These calculated values have been blurred a little, so none is exact

HfO2 (space group Pca21), B migration by the interstitial mechanism, polar orthorhombic, charge +3 / approximate HSE06 / energy barrier for diffusion (excluding formation) (along [0 0 1]) 0.63 eV